Rough figures, taken from calculations and perturbed at random

gallium nitride, Al_Ga-P_N pair | approximate DFT-HSE06 | complex binding energy (positive means attraction) for E_F at the CBM: -0.39 eV
monoclinic hafnium oxide (space group P21/c, monoclinic), Si_Hf-Li_i pair | approximate DFT-HSE06 | complex binding energy (positive means attraction) for (Si_Hf–Li_i)^{•} formed from Si_Hf^{×} + Li_i^{•}: 1.32 eV
α-alumina, C_O-Cl_O pair | approximate DFT-HSE06 (remark: C_O–Cl_O(-1) has rearranged away from the named sites) | (-/0) level relative to the valence band maximum: 5.22 eV
3C-silicon carbide (space group F-43m, cubic), B_C-B_C pair | approximate DFT-HSE06 | complex binding energy (positive means attraction) for neutral defects: 1.15 eV
β-Ga2O3 (space group C2/m), Be on Ga's site next to Mg on Ga's site | approximate DFT-HSE06 | complex binding energy (positive means attraction) for E_F at the CBM: -0.43 eV
monoclinic zirconia, C_O-Ca_Zr pair | approximate DFT-HSE06 | (4-/2-) level relative to the valence band maximum: 4.07 eV